Estimates, from a fitted model

ML-estimated thermal expansion coefficient α [10⁻⁶/K]:
Co2O3 | 8
Ca3Sb2Te6 | 17
CsSrI3 | 38
AgRhF4 | 13
Ta0.95Ti0.05B1.92 | 6.6
HfTiAlC | 7.6
Y2Co | 13
Hf2AuIr | 7.9